{"formula": "(001)-oriented LaYFe₂Si₄ surface", "sg": "Pm", "xc": "ML-RPBE", "adsorption energy of CO by RPBE [eV]": -1.2}
{"formula": "(011)-oriented AcHf₂N₃ surface", "sg": "Immm", "xc": "ML-RPBE", "adsorption energy of CO by RPBE [eV]": -1.7}
{"formula": "(10-2)-oriented Tl₂₁Si₁₁Te₂₆Se₃ surface", "sg": "P2₁/c", "xc": "an ML model of the study of adsorption in HSE06 (starting from r2SCAN+rVV10's structures)", "adsorption energy of S by HSE06 [eV]": 0.0}
{"formula": "(10-1)-oriented ZrPd surface", "sg": "P2₁", "xc": "ML-RPBE", "adsorption energy of CO by RPBE [eV]": -1.8}
{"formula": "(01-11)-oriented Hg₂O surface", "sg": "P-3m1", "xc": "ML-BEEF-vdW, on RPBE's structures", "adsorption energy of O by BEEF-vdW [eV]": 2.8}
{"formula": "(001)-oriented Pd₂PtAgB surface", "sg": "P4/mmm", "xc": "ML-r²SCAN", "adsorption energy of CO by r2SCAN [eV]": -1.6}
{"formula": "(211)-oriented Zr₃Al₂SiN surface", "sg": "Fd-3m", "xc": "ML-r²SCAN", "adsorption energy of H by r2SCAN [eV]": -1.2}
{"formula": "YTlSe3", "sg": "R3m", "case": "(01-12) surface", "xc": "an ML model of the study of adsorption in HSE06+D4 (starting from r2SCAN+rVV10's structures)", "adsorption energy of H by HSE06+D4 [eV]": 0.2}
{"formula": "(111)-oriented Ra₂CeUO₆ surface", "sg": "Fm-3m", "xc": "an ML model of the study of adsorption in HSE06+D4 (starting from r2SCAN's structures)", "adsorption energy of OH by HSE06+D4 [eV]": -1.8}
{"formula": "(101)-oriented IrInSn surface", "sg": "P4₂/mmc", "xc": "ML-RPBE", "adsorption energy of CH3 by RPBE [eV]": 0.9}
{"formula": "AuZn4", "sg": "I4/m", "case": "(001) surface", "xc": "ML-BEEF-vdW, on RPBE's structures", "adsorption energy of H by BEEF-vdW [eV]": 0.4}
{"formula": "(0001)-oriented CuF₂PtSe₆ surface", "sg": "P-31m", "xc": "ML-BEEF-vdW, on RPBE's structures", "adsorption energy of O by BEEF-vdW [eV]": 2.2}
{"formula": "Cr4Ge3Te5", "sg": "Pca21", "case": "(010) surface", "xc": "an ML model of the study of adsorption in HSE06 (starting from r2SCAN's structures)", "adsorption energy of H by HSE06 [eV]": -0.1}
{"formula": "(121)-oriented Ta₇Ni₃Mo surface", "sg": "I4/m", "xc": "ML-r²SCAN", "adsorption energy of O by r2SCAN [eV]": -2.9}
{"formula": "(112)-oriented BaLaSi₂ surface", "sg": "Cmcm", "xc": "ML-r²SCAN", "adsorption energy of N by r2SCAN [eV]": -1.4}
{"formula": "(110)-oriented AlZn₃InO₆ surface", "sg": "Pm", "xc": "an ML model of the study of adsorption in HSE06+D4 (starting from r2SCAN's structures)", "adsorption energy of H by HSE06+D4 [eV]": -0.2}
{"formula": "(010)-oriented Zn₂Sc₂O₅ surface", "sg": "Imma", "xc": "ML-RPBE", "adsorption energy of C by RPBE [eV]": 4.5}
{"formula": "Nb5InSn3", "sg": "P63/mcm", "case": "(10-10) surface", "xc": "an ML model of the study of adsorption in HSE06+D4 (starting from r2SCAN's structures)", "adsorption energy of OH by HSE06+D4 [eV]": -1.7}
{"formula": "(100)-oriented SrBi₂Nb₂O₉ surface", "sg": "Cmc2₁", "xc": "an ML model of the study of adsorption in HSE06 (starting from r2SCAN's structures)", "adsorption energy of OH by HSE06 [eV]": 1.7}
{"formula": "(11-20)-oriented SrTbAl₂NiAu surface", "sg": "R3m", "xc": "ML-RPBE", "adsorption energy of C by RPBE [eV]": 2.2}
{"formula": "(0001)-oriented Hf₁₂Pd₄C₉Al₆ surface", "sg": "P-31m", "xc": "ML-RPBE", "adsorption energy of H by RPBE [eV]": -0.1}
{"formula": "ScGaAl2S6", "sg": "C2/c", "case": "(010) surface", "xc": "an ML model of the study of adsorption in HSE06 (starting from r2SCAN's structures)", "adsorption energy of H by HSE06 [eV]": 0.6}
{"formula": "SrZn2Ga2Te2As3", "sg": "P-3m1", "case": "(0001) surface", "xc": "ML-RPBE", "adsorption energy of HCOO by RPBE [eV]": -0.4}
{"formula": "Sm2Fe2Si2C", "sg": "C2/m", "case": "(001) surface", "xc": "ML-RPBE", "adsorption energy of H by RPBE [eV]": -0.3}
{"formula": "(21-30)-oriented InHfS₂ surface", "sg": "P6₃/mmc", "xc": "ML-RPBE", "adsorption energy of O by RPBE [eV]": -1.0}
{"formula": "(111)-oriented NiPt₂Te₂ surface", "sg": "C2/c", "xc": "an ML model of the study of adsorption in HSE06 (starting from r2SCAN's structures)", "adsorption energy of H by HSE06 [eV]": -0.3}
{"formula": "(110)-oriented Mn₃Co₈In₅ surface", "sg": "Pm-3m", "xc": "ML-r²SCAN", "adsorption energy of H by r2SCAN [eV]": -0.9}
{"formula": "(001)-oriented UPt₆Ga surface", "sg": "P4/mmm", "xc": "ML-RPBE", "adsorption energy of H by RPBE [eV]": -0.3}
{"formula": "Pa5Cu7", "sg": "C2/m", "case": "(20-1) surface", "xc": "an ML model of the study of adsorption in HSE06 (starting from r2SCAN's structures)", "adsorption energy of S by HSE06 [eV]": -3.1}
{"formula": "(010)-oriented Sr₂CaHf₄MnO₁₂ surface", "sg": "Pmn2₁", "xc": "an ML model of the study of adsorption in HSE06 (starting from r2SCAN's structures)", "adsorption energy of NH3 by HSE06 [eV]": -1.1}
{"formula": "NaCuI2", "sg": "P3m1", "case": "(11-20) surface", "xc": "an ML model of the study of adsorption in HSE06+D4 (starting from r2SCAN+rVV10's structures)", "adsorption energy of S by HSE06+D4 [eV]": 0.5}
{"formula": "(11-3)-oriented SnPt₃Si₂ surface", "sg": "C2/m", "xc": "an ML model of the study of adsorption in HSE06 (starting from r2SCAN+rVV10's structures)", "adsorption energy of S by HSE06 [eV]": -0.9}